To the reader: each result here is what a machine-learned model estimates the named functional would give, not a calculation or measurement. Some random noise has been added.

We report the ML-predicted HSE06 Eb (isolated defects minus complex) for neutral pair from neutral constituents for a complex of a Ga vacancy and a Co interstitial in monoclinic gallia as 9.62 eV.
Checked the ML-predicted HSE06 E_b for neutral pair from neutral constituents (> 0 is attractive) for Cr on In's site next to Se on P's site in zinc-blende InP (F-43m) and got about 0.0 eV.
Checked the ML-predicted HSE06 binding energy (positive if they attract) (between neutral defects) for a hydrogen–gallium defect pair (H_i–Ga_Al) in corundum (Al2O3) and got 1.42 eV.
Result for the complex formed by a Zn interstitial and vanadium incorporated on the Si sublattice in alpha-quartz SiO2, ML-predicted HSE06 level, binding energy (positive if they attract) (between neutral defects): 1.8 eV.
Question: For a defect pair of Co at an interstitial site and La-site C in rhombohedral LaAlO3 (R-3c, rhombohedral), what is the binding energy of the complex (positive means attraction) for neutral defects in ML-predicted HSE06? Answer: 3.39 eV.
With exchange and correlation described by ML-predicted HSE06, the pairing energy (> 0 is attractive) for neutral pair from neutral constituents for Si-site Cu adjacent to C-site Sb in 3C-SiC (F-43m, No. 216) is about 4.0 eV.
Property: binding energy (positive if they attract) (between neutral defects); system: interstitial W paired with interstitial Ag in o-hafnia (Pca2_1, orthorhombic); ML-predicted HSE06 value: 0.5 eV.
At the ML-predicted HSE06 level, the binding energy of the complex for neutral pair from neutral constituents (energy cost of separating the pair) for Se on O's site next to interstitial H in hexagonal La2O3 (P-3m1) is -0.2 eV.
